Approximate values: calculated results with some random noise added.

Q: What is the approximate DFT-HSE06 complex binding energy (neutral pair from neutral constituents, > 0 is attractive) for an Y–Y defect pair (YCa–YCa) in cubic CaF2 (remark: the host may rearrange around Y_Ca–Y_Ca(0))? A: about 1.25 eV.
For As on Si's site next to interstitial C in diamond cubic Si (Fd-3m), approximate DFT-HSE06 gives the complex binding energy (neutral pair from neutral constituents, > 0 is attractive) as 1.2 eV.
For the complex binding energy (neutral pair from neutral constituents, > 0 is attractive) for a vacancy–Mg defect pair (VO–MgGa) in monoclinic Ga2O3, the approximate DFT-HSE06 value is about 2.28 eV.
The table lists the approximate DFT-HSE06 complex binding energy (neutral pair from neutral constituents, > 0 is attractive) for F on O's site next to Hf on Ge's site in alpha-quartz GeO2 (P3121) as 0.66 eV.
When an O–H defect pair (O_i–H_i) in hexagonal La2O3 is treated with approximate DFT-HSE06, the complex binding energy (neutral pair from neutral constituents, > 0 is attractive) is about 2.60 eV.
Property: complex binding energy (neutral pair from neutral constituents, > 0 is attractive); system: a N–N defect pair (NSe–NSe) in 2H-WSe2; approximate DFT-HSE06 value: 0.29 eV.
For a system consisting of a Li–Cu defect pair (Li_i–Cu_Zn) in zincite (ZnO), the approximate DFT-HSE06 complex binding energy (neutral pair from neutral constituents, > 0 is attractive) is about 1.0 eV.
[approximate DFT-HSE06] The complex binding energy (neutral pair from neutral constituents, > 0 is attractive) for a Sn–B defect pair (SnC–BC) in C (Fd-3m) is 1.35 eV.
If you need the complex binding energy (neutral pair from neutral constituents, > 0 is attractive) for a F–C defect pair (F_i–C_Si) in zinc-blende Si0.5Ge0.5 (F-43m, ordered alloy phase) (remark: the host may rearrange around C_Si–F_i(0); C_Si(0) can rearrange into a lower defect; F_i can rearrange into a lower defect), approximate DFT-HSE06 gives 0.34 eV.
For a vacancy–In defect pair (VAs–InGa) in zinc-blende GaAs (F-43m) (remark: v_As can rearrange into a lower defect), approximate DFT-HSE06 gives the complex binding energy (neutral pair from neutral constituents, > 0 is attractive) as about 0.94 eV.
If approximate DFT-HSE06 is used for an As–As defect pair (AsGe–AsGe) in diamond-cubic Ge, the resulting complex binding energy (neutral pair from neutral constituents, > 0 is attractive) is 0.23 eV.
The approximate DFT-HSE06 complex binding energy (neutral pair from neutral constituents, > 0 is attractive) for Mn on Ga's site next to O on N's site in wurtzite GaN (P63mc) is about 2.43 eV.
Here the complex binding energy (neutral pair from neutral constituents, > 0 is attractive) for O on N's site next to Si on Ga's site in wurtzite GaN (P63mc) is given by approximate DFT-HSE06 as -0.69 eV.
